{"compound": "Ge14H14IN3O2", "space_group": "Pnma", "method": "ML-r2SCAN+rVV10", "hole effective mass mh* [m₀]": 1.90}
{"compound": "crystalline TaN on amorphous HfSiO4 with 7 O/nm² between them", "method": "ML-r2SCAN meta-GGA", "remark": "a learned potential made the glass; this method failed a lab check", "effective metal work function [eV]": 5.82}
{"compound": "BaZn2P2", "space_group": "Pnma", "method": "ML-r2SCAN meta-GGA", "G-modulus [GPa]": 42.1}
{"compound": "Cd(0001)/Li2O(111) interface", "method": "ML-r2SCAN+rVV10 with HSE06 band edges", "n-SBH [eV]": 4.73}
{"compound": "Ge18H4F4N4Se4", "space_group": "P-1", "method": "ML-r2SCAN+rVV10", "hole effective mass mh* [m₀]": 0.60}
{"compound": "LaPo2Bi3TeO13", "space_group": "P3", "system": "T = 300 K", "method": "ML-r2SCAN meta-GGA", "phonon thermal conductivity of the isotopically pure crystal [W/m·K]": 1.61}
{"compound": "NiRu3As8 (nickel ruthenium arsenide)", "space_group": "P2/m", "system": "neutral nickel vacancy (V_{Ni}), in the nickel-rich limit", "method": "ML-r2SCAN meta-GGA", "formation energy E_f [eV]": 2.41}
{"compound": "LaTi2Co2S8 (lanthanum titanium cobalt sulfide)", "space_group": "P1", "system": "neutral sulfur vacancy (V_{S}), in the sulfur-rich limit", "method": "ML-r2SCAN+rVV10", "formation energy E_f [eV]": 1.34}